Machine-learning estimates for known or invented materials

Calculations on BaSr3Ga8O16 (space group Cmce) with ML-DFT-r2SCAN yield a frequency of the highest phonon mode of 812 cm^-1. Calculations on TaB2O4(100) (space group C2/c) with ML-r²SCAN+U yield an estimated E_g,surf of 1.3 eV. With ML-r²SCAN+U, we obtain for CoAlCrO4 (space group Imma) (300 K) a κ_ph with boundary scattering for 100 nm grains of 15 W/(m·K). With ML-DFT-r2SCAN, we obtain for Ge6Co5Ir (space group Immm) an electrical resistivity times electron MFP of 17 ×10⁻¹⁶ Ω m². Calculations on TaWSe4 (space group P-3m1) with ML-r²SCAN+D4 yield a magnetic moment of 0.00 Bohr magnetons per atom. With ML-PBEsol+U, of the electrons alone, at long wavelengths, we obtain for KBa7Fe2Si3Nb3O24 (space group R3m) a refr. index of 2.2. With ML-DFT-r2SCAN, we obtain for Ru5Ga4Zn (space group P4/mmm) a reflectance at a wavelength of 450 nm of 42 %. Calculations on K3La2AcS6 (space group C2/m) with ML-r²SCAN+rVV10 yield an estimated direct gap E_g,dir with spin-orbit coupling included of 3.1 eV. Calculations on CuAsSe2 (space group Cm) with ML-r²SCAN+rVV10 yield a V/N of 23 Å3/atom. Calculations on diamond (001) contacted by ZrAl3 with ML-r²SCAN with HSE06 band edges (remark: this method failed a lab check) yield a p-SBH of 1.2 eV. With ML-r²SCAN+rVV10, we obtain for C16H20N10O4S2Zn (space group P-1) an E_ZPE of 198 meV per atom. With ML-DFT-r2SCAN, we obtain for Sc2Ir3Si4 (space group P21/c) an imaginary dielectric function ε_2 (interband only) at 1.5 eV of 18.